ML estimates (not first-principles results):

Q: What does ML-r2SCAN+rVV10 give for P-3m1 HfS2(0001) on P4/nmm CaHBr(001) (remark: this method failed a lab check)?
A: The work of separation (WoS) is 0.21 J m-2.

Q: What does ML-r2SCAN+rVV10 give for P21/c La2SiO5(100) on Pm-3m KMnF3(100) (remark: this method failed a lab check)?
A: The work of separation (WoS) is 1.20 J m-2.

Q: What does ML-r2SCAN+rVV10 give for Bi₂Te₂Se(0001) deposited on InS(100) (remark: this method failed a lab check)?
A: The work of separation (WoS) is 0.19 J m-2.

Task: estimate the ML-r2SCAN+rVV10 result for FePd(100) deposited on W₅Si₃(100), fit 3 (remark: this method failed a lab check).
Answer: work of separation (WoS) 3.61 J m-2

Task: estimate the ML-r2SCAN+rVV10 result for bcc W(111) deposited on Cs₂TeCl₆(111) (remark: this method failed a lab check).
Answer: work of separation (WoS) 1.09 J m-2

Q: What does ML-r2SCAN+rVV10 give for ZnF₂(100) deposited on MgSiAs₂(001) (remark: this method failed a lab check)?
A: The work of separation (WoS) is 1.45 J m-2.

Task: estimate the ML-r2SCAN+rVV10 result for SnS₂(0001) deposited on hexagonal Si₃N₄(0001) (remark: this method failed a lab check).
Answer: work of separation (WoS) 0.71 J m-2

Q: What does ML-r2SCAN+rVV10 give for NbSi₂(0001) deposited on Mo₃Te₄(101̄1) (remark: this method failed a lab check)?
A: The work of separation (WoS) is 1.48 J m-2.

Task: estimate the ML-r2SCAN+rVV10 result for F-43m AlSb(100) on P21 AsS2(100) (remark: this method failed a lab check).
Answer: work of separation (WoS) 0.90 J m-2

Task: estimate the ML-r2SCAN+rVV10 result for Cmcm ScGe2(010) on Fm-3m Mg2Ge(110) (remark: this method failed a lab check).
Answer: work of separation (WoS) 1.62 J m-2

Task: estimate the ML-r2SCAN+rVV10 result for Ca₃BiN(100) deposited on hexagonal MoS₂(0001) (remark: this method failed a lab check).
Answer: work of separation (WoS) 0.68 J m-2

Task: estimate the ML-r2SCAN+rVV10 result for 6H SiC(0001)A deposited on MgGa₂O₄(111) (Fd3̄m), fit 2 (remark: this method failed a lab check).
Answer: work of separation (WoS) 4.70 J m-2

Task: estimate the ML-r2SCAN+rVV10 result for CuAlS₂(101) deposited on InS(010) (remark: this method failed a lab check).
Answer: work of separation (WoS) 0.88 J m-2

Q: What does ML-r2SCAN+rVV10 give for Pnma PdGe(101) on Pm-3m YZn(111) (remark: this method failed a lab check)?
A: The work of separation (WoS) is 3.23 J m-2.

Task: estimate the ML-r2SCAN+rVV10 result for Pm-3m HfRu(100) on Fm-3m YSe(100) (remark: this method failed a lab check).
Answer: work of separation (WoS) 2.52 J m-2

Task: estimate the ML-r2SCAN+rVV10 result for R-3m As(0001) on Fm-3m CaO(100) (remark: this method failed a lab check).
Answer: work of separation (WoS) 0.38 J m-2

Task: estimate the ML-r2SCAN+rVV10 result for Cu₃Sn(001) deposited on PaAs(100) (remark: this method failed a lab check).
Answer: work of separation (WoS) 1.65 J m-2

Q: What does ML-r2SCAN+rVV10 give for Ti₂GaN(0001) deposited on RbI(110) (remark: this method failed a lab check)?
A: The work of separation (WoS) is 0.70 J m-2.

Q: What does ML-r2SCAN+rVV10 give for GaP(110) deposited on BaSnO₃(100) (remark: this method failed a lab check)?
A: The work of separation (WoS) is 1.04 J m-2.

Q: What does ML-r2SCAN+rVV10 give for hexagonal Pt(0001) deposited on La₂Si₂O₇(011) (remark: this method failed a lab check)?
A: The work of separation (WoS) is 0.99 J m-2.

Q: What does ML-r2SCAN+rVV10 give for Pnma LaScO3(100) on I-42d CuInSe2(110) (remark: this method failed a lab check)?
A: The work of separation (WoS) is 1.07 J m-2.

Task: estimate the ML-r2SCAN+rVV10 result for P-4m2 Si3Ge(110) [diamond structure (100)] on P63mc AlN(11-20) (remark: this method failed a lab check).
Answer: work of separation (WoS) 2.04 J m-2

Q: What does ML-r2SCAN+rVV10 give for HfSiS(001) deposited on TbHg(110) (remark: this method failed a lab check)?
A: The work of separation (WoS) is 1.38 J m-2.

Q: What does ML-r2SCAN+rVV10 give for C2/c Y2SiO5(11-1) on R-3c Al2O3(01-12), fit 2 (remark: this method failed a lab check)?
A: The work of separation (WoS) is 1.60 J m-2.